Machine-learning estimates, not calculations

{"formula": "cubic TmAu (111)/trigonal SrMg₂Bi₂ (101̄1) junction", "xc": "estimated r2SCAN+rVV10", "remark": "this method failed a lab check: work of separation", "ideal work of separation [J/m²]": 1.4}
{"formula": "Pb (111)/ZrC (001) (rock salt type) interface", "xc": "estimated r2SCAN+rVV10", "remark": "this method has passed no lab check, and failed one on pairs that react", "ideal work of separation [J/m²]": 1.3}
{"formula": "tetragonal Ta₃B₂ (110)/hexagonal TaS₂ (0001) junction", "xc": "estimated r2SCAN+rVV10", "ideal work of separation [J/m²]": 2.9}
{"formula": "hexagonal Ru (101̄1)/α-Li₃N (101̄0) junction", "xc": "estimated r2SCAN+rVV10", "remark": "this method failed a lab check: work of separation", "ideal work of separation [J/m²]": 2}
{"formula": "C2/m Hf2Te(100) on Fm-3m ZrO2(110)", "xc": "estimated r2SCAN+rVV10", "remark": "this method failed a lab check: work of separation", "ideal work of separation [J/m²]": 1.5}
{"formula": "full-Heusler Co₂FeAl (111)/cubic K₂O (111) junction", "xc": "estimated r2SCAN+rVV10", "remark": "this method failed a lab check: work of separation", "ideal work of separation [J/m²]": 0.5}
{"formula": "Fddd SrN6(001) on P3121 Te(10-10)", "xc": "estimated r2SCAN+rVV10", "ideal work of separation [J/m²]": 0.2}
{"formula": "tetragonal TaAs (103)/D88 Ti₅Si₃ (101̄0) junction", "xc": "estimated r2SCAN+rVV10", "ideal work of separation [J/m²]": 3.4}
{"formula": "tetragonal CrO₂ (110)/monoclinic HgCdO₂ (111̄) junction", "xc": "estimated r2SCAN+rVV10", "remark": "this method failed a lab check: work of separation", "ideal work of separation [J/m²]": 1.2}
{"formula": "I41md TaAs(101) on Cmcm KCuO2(110)", "xc": "estimated r2SCAN+rVV10", "remark": "this method failed a lab check: work of separation", "ideal work of separation [J/m²]": 1.8}
{"formula": "Pm-3m PrB6(111) on Fd-3m YNi2(111)", "xc": "estimated r2SCAN+rVV10", "ideal work of separation [J/m²]": 2.7}
{"formula": "cubic Ge (111)/tetragonal Sr₄As₂O (001) junction", "xc": "estimated r2SCAN+rVV10", "ideal work of separation [J/m²]": 1}
{"formula": "face-centered cubic Pt (100)/anti-ThCr2Si2-type Gd₂BiO₂ (001) junction", "xc": "estimated r2SCAN+rVV10", "ideal work of separation [J/m²]": 4.2}
{"formula": "hexagonal MnAs (101̄0)/body-centered cubic Li (100) junction", "xc": "estimated r2SCAN+rVV10", "ideal work of separation [J/m²]": 2}
{"formula": "I4/mmm In(101) on P63/mmc BaAgSb(0001)", "xc": "estimated r2SCAN+rVV10", "remark": "this method failed a lab check: work of separation", "ideal work of separation [J/m²]": 0.8}
{"formula": "Sr (001)/LiF (110) (rock salt type) interface", "xc": "estimated r2SCAN+rVV10", "remark": "this method failed a lab check: a work of adhesion's change between two substrates", "ideal work of separation [J/m²]": 0.5}
{"formula": "Fd-3m LiGa(111) on Cmcm HfGe2(010)", "xc": "estimated r2SCAN+rVV10", "ideal work of separation [J/m²]": 1.4}
{"formula": "face-centered cubic Ag (110)/orthorhombic TcP₃ (100) junction", "xc": "estimated r2SCAN+rVV10", "remark": "this method failed a lab check: work of separation", "ideal work of separation [J/m²]": 1.6}
{"formula": "tetragonal Cr₅B₃ (001)/cubic AlAs (110) junction", "xc": "estimated r2SCAN+rVV10", "remark": "this method failed a lab check: work of separation", "ideal work of separation [J/m²]": 3.2}
{"formula": "tetragonal Y₂BiO₂ (001)/Cu3Au-type VIr₃ (100) junction", "xc": "estimated r2SCAN+rVV10", "ideal work of separation [J/m²]": 3.9}
{"formula": "bcc Cr (100)/monoclinic TaS₃ (102̄) junction", "xc": "estimated r2SCAN+rVV10", "ideal work of separation [J/m²]": 2.3}
{"formula": "P4/mmm MnIr(101) on P-3m1 Ta2C(01-11)", "xc": "estimated r2SCAN+rVV10", "ideal work of separation [J/m²]": 4.2}
{"formula": "Os (0001)/Sr-terminated SrZrO₃ (010) (orthorhombic perovskite type) interface", "xc": "estimated r2SCAN+rVV10", "remark": "this method failed a lab check: a work of adhesion's change between two substrates", "ideal work of separation [J/m²]": 1}
{"formula": "C11b TaNi₂ (001)/cubic GaP (110) junction", "xc": "estimated r2SCAN+rVV10", "remark": "this method failed a lab check: work of separation", "ideal work of separation [J/m²]": 3.2}
{"formula": "orthorhombic WTe₂ (001)/cubic RbBr (110) junction", "xc": "estimated r2SCAN+rVV10", "remark": "this method failed a lab check: work of separation", "ideal work of separation [J/m²]": 0.2}
{"formula": "Au (111)/Ca-terminated CaTiO₃ (010) (orthorhombic perovskite type) interface", "xc": "estimated r2SCAN+rVV10", "remark": "this method failed a lab check: a work of adhesion's change between two substrates", "ideal work of separation [J/m²]": 0.9}
{"formula": "orthorhombic YSi (001)/cubic TiN (100) junction", "xc": "estimated r2SCAN+rVV10", "ideal work of separation [J/m²]": 1.2}
{"formula": "cubic ScPt (111)/cubic Laves phase PrMg₂ (111) junction", "xc": "estimated r2SCAN+rVV10", "ideal work of separation [J/m²]": 2.6}
{"formula": "orthorhombic perovskite BaTiO₃ (100)/tetragonal InGaAs₂ (100) [zincblende (110)] junction", "xc": "estimated r2SCAN+rVV10", "ideal work of separation [J/m²]": 0.7}
{"formula": "tetragonal BaTiO₃ (100)/orthorhombic La₂TiO₅ (100) junction", "xc": "estimated r2SCAN+rVV10", "ideal work of separation [J/m²]": 2.1}
{"formula": "cubic Laves phase HfMo₂ (111)/tetragonal TiGa₃ (101) junction", "xc": "estimated r2SCAN+rVV10", "ideal work of separation [J/m²]": 4.3}
{"formula": "Ca (111)/MoO₂ (010) (tugarinovite type) interface", "xc": "estimated r2SCAN+rVV10", "remark": "this method has passed no lab check, and failed one on pairs that react", "ideal work of separation [J/m²]": 3.2}